L21 AlCoMn2, (1 0 0)-oriented surface by ML-DFT (PBEsol) → surface energy 2.91 J/m2
interface of strontium germanate with calcium titanate, pseudomorphic on La0.5Bi0.5GaO3(001) by an ML model of a dielectric-dependent hybrid + spin-orbit coupling (remark: this method failed a lab check) → valence band discontinuity ΔEv (positive if higher in SrGeO3) -0.01 eV
NiO7Si2Sr2 (space group P-421m, #113) by ML-DFT (r2SCAN) (remark: without LO-TO splitting) → highest phonon wavenumber at q = 0 (without LO–TO splitting) 1024 cm^-1
In7CuMn8Te8N48 (space group P1) by ML-r²SCAN+U → B0 46.8 GPa